Learned estimates of DFT results (not calculations)

Mg-In-Fe compound Mg3InFe2 (Cmmm) by ML-r2SCAN meta-GGA -> bulk modulus under hydrostatic loading 61 GPa
Cs2Pb(NO3)2I2 (I41/amd) by ML-r2SCAN meta-GGA -> bulk modulus under hydrostatic loading 19 GPa